# Properties predicted by machine learning

We ran ML-r2SCAN on orthorhombic Pa3PN4 [Cmcm] and found that its formation energy is -1.9 eV/atom.
When cubic RbW4O12 [Im-3m] is calculated with ML-r2SCAN, the formation energy is -2.3 eV/atom.